# Output of a DFT surrogate

ML-hybrid DFT (HSE06) run on K2Ra2BaO4 (Cm) finished: estimated bandgap energy = 2.65 eV
ML-hybrid DFT (HSE06) run on Ge2Te3 (R-3m) finished: estimated bandgap energy = 0.00 eV
ML-hybrid DFT (HSE06) run on CsKNa4LiBr7 (P-1) finished: estimated bandgap energy = 5.31 eV
ML-hybrid DFT (HSE06) run on CaEuV2S6 (Pm) finished: estimated bandgap energy = 0.04 eV